Estimates, from a fitted model

# ML-estimated energy gap [electron volts]; ML-estimated melting point [kelvin]; ML-estimated volume per atom [Å³]
Ba3HfF10 = 9.04 1342 15.68
Rb3Bi2F9 = 4.77 923 18.24
CsYTa2O7 = 3.92 1979 15.22
ScNb(SnO3)2 = 2.45 1349 14.19
Rb2Mo3S2O14 = 3.10 809 15.65
Mg0.4Mn0.6ZrN2 = 1.70 2241 11.28
LiIn0.98Pd0.02O2 = 3.57 1801 10.84
Cs4Nd2Rb6PbBr18 = 3.88 880 41.4
SrMnOS2 = 1.21 1394 18.21
Al2GaP3 = 2.43 1967 20.5
BN0.96As0.04 = 5.07 1807 7.94
Be0.7Cd0.3GeP2 = 1.89 1360 18.80
BaZrS1.19Se1.81 = 1.46 1692 26.7
AgSmS2 = 2.17 1502 22.3
Cd6S5Cl2 = 2.36 1171 23.5
LaMn3N3 = 1.02 1744 12.76
CuBTeS = 2.53 1196 17.59
BaZnGeS4 = 3.55 1363 25.3
cubic Cu1.93Zn0.07O (Pn-3m, #224) = 2.35 1444 12.86
Sr2YSbO6 = 4.14 2465 14.04
BaNaV0.05P2.95H3N3O6 = 3.45 989 11.89
K6Ta1.61Nb2.39S25 = 1.97 886 24.8
Cs4BiV0.45As2.55Se7 = 0.99 860 34.6
Sr5As5Br3 = 1.23 1354 29.4
CaMnTeF = 1.97 1507 21.0
K3AlSi3Te6Se3 = 1.91 902 32.0
Al4In2O9 = 4.99 2188 10.27
SmCuP2Se0.36S5.64 = 2.24 1104 21.4
K3GdSb2S8 = 2.07 966 28.3
CaSnO0.75S2.25 = 2.09 1246 20.3
Nb2Ce2PbO9 = 2.82 1854 14.02
tetragonal Ca2FeGe2S6O (P-421m, #113) = 2.36 1225 21.5